Crystal	Space group	Method	Remark	Result
TiCoP	P-6m2	ML-r2SCAN+rVV10	without LO-TO splitting	top optical phonon 427 cm⁻¹
AgBi<sub>5</sub>S<sub>8</sub>	F-43m	ML-r2SCAN+rVV10	-	mean electron mass 0.55 electron masses